{"compound": "scandium bismuth molybdenum oxide (Sc7Bi9Mo3O32)", "space_group": "P2/c, monoclinic", "method": "ML-r2SCAN+U", "remark": "without LO-TO splitting", "highest Γ-point phonon frequency [1/cm]": 823}
{"compound": "Ba4Ac2NbPO12", "space_group": "R-3", "method": "ML-DFT (r2SCAN)", "remark": "without LO-TO splitting", "highest Γ-point phonon frequency [1/cm]": 831}